Learned estimates of DFT results for materials that may not exist.

We ran ML-r2SCAN meta-GGA on Mg2NiWO6 [P21/c] and found that its formation energy is -2.35 eV atom⁻¹.
When Ca2Er3Se6 [C2/m] is calculated with ML-r2SCAN+rVV10 (remark: 4f levels left out), the estimated energy band gap is 0.00 eV.
When Co3Ni3IrRh [Imma] is calculated with ML-r2SCAN meta-GGA, the formation energy is 0.02 eV atom⁻¹.
When the (001) surface of MgCrO4 [P-1] is calculated with ML-r2SCAN meta-GGA, the surface energy per unit area is 0.42 J m-2.